Formula & Space group & Theory & Elastic constant (C33) [GPa] \\
\hline
YZn10CoPt4 & R3 & ML-r2SCAN meta-GGA & 188 \\
InGaP2S8 & Pnna, No. 52 & ML-r2SCAN+rVV10 & 38 \\